Formula  Symmetry  Functional  Minimum plasma frequency [eV]
AgIn$_{2}$S$_{4}$  Pmmm  ML-DFT (r2SCAN)  0.96
CaNi$_{4}$O$_{3}$  P4/mmm  ML-DFT (r2SCAN)  1.17
BaSc3S4  P63/mmc  ML-r2SCAN+rVV10  2.60
Ti$_{6}$Ge$_{2}$N  P2$_{1}$/c  ML-DFT (r2SCAN)  1.59
Ga$_{6}$AgAu$_{3}$  P2$_{1}$/m  ML-DFT (r2SCAN)  4.51
FeIr$_{5}$Au$_{4}$  P4/mmm  ML-DFT (r2SCAN)  3.21
HfCu$_{9}$In$_{2}$  R$\bar{3}$m  ML-DFT (r2SCAN)  4.12
Ba$_{2}$Mg$_{5}$In$_{4}$CuSb  P4/mmm  ML-DFT (r2SCAN)  2.05
CaLa2TiAlZnPd11  P3m1  ML-DFT (r2SCAN)  2.24
Y4Si8Pd4Ru3Au  C2  ML-DFT (r2SCAN)  2.32
Sc$_{3}$AuGa$_{3}$Ge$_{2}$  P$\bar{6}$2m  ML-DFT (r2SCAN)  3.16
Sr2Sc4InGe3  P-4m2  ML-DFT (r2SCAN)  0.70
Sm2CuGa12  P4/nbm  ML-DFT (r2SCAN)  2.43
Nb$_{7}$S$_{9}$  R3  ML-r2SCAN+rVV10  0.75
Ca$_{4}$Cu$_{2}$Pd$_{3}$  C2/m  ML-DFT (r2SCAN)  3.29
Ni$_{3}$Rb$_{2}$S$_{2}$  P$\bar{1}$  ML-DFT (r2SCAN)  0.37
Sr$_{10}$Mg$_{3}$In$_{3}$Ga$_{4}$  Imm2  ML-DFT (r2SCAN)  0.99
Sr$_{3}$Al  R$\bar{3}$m  ML-r2SCAN+rVV10  1.68
HfTa$_{2}$Rh$_{3}$  P4/mmm  ML-DFT (r2SCAN)  4.49
Zn$_{2}$SnPt$_{2}$  Immm  ML-DFT (r2SCAN)  5.19
Ba$_{3}$Sc$_{10}$As$_{8}$P$_{8}$Pd$_{6}$  I4/mmm  ML-DFT (r2SCAN)  0.58
Ba3Ag7Ga4  I41/amd  ML-DFT (r2SCAN)  2.45
NiSc$_{2}$  I4/mcm  ML-DFT (r2SCAN)  2.39
Zn$_{4}$Sn$_{5}$  P1  ML-DFT (r2SCAN)  4.83
Sc$_{3}$Ag$_{4}$Al$_{4}$  Immm  ML-DFT (r2SCAN)  3.13
La4ScSn3  C2  ML-DFT (r2SCAN)  1.18
Ba3Ca2B4  C2/m  ML-r2SCAN+rVV10  1.39
ScRh$_{2}$N$_{3}$  Cmcm  ML-DFT (r2SCAN)  1.90
Ba$_{2}$Pd$_{4}$InBi$_{3}$  P$\bar{4}$m2  ML-r2SCAN+rVV10  2.59
Nb$_{4}$Co$_{3}$Si$_{4}$Mo  R3m  ML-DFT (r2SCAN)  1.76
Pd$_{5}$Pt$_{6}$Bi  Immm  ML-DFT (r2SCAN)  3.33
S$_{3}$Cu  Pmmn  ML-DFT (r2SCAN)  1.39